C₇H₆CoN₄ (space group C2/c); ML-r2SCAN+rVV10; effective mass of electrons 15 m_e
C₇H₁₂Cl₂O (space group P1̄); ML-HSE; predicted Eg 5.8 eV
Ge₂MoO₇ (space group P1); ML-r²SCAN; clamped-ion dielectric permittivity ε(∞) 3.8
Ga2S3 (space group I4cm), at 300 K; ML-r2SCAN+rVV10; kL (no isotope scattering) 4 W m⁻¹ K⁻¹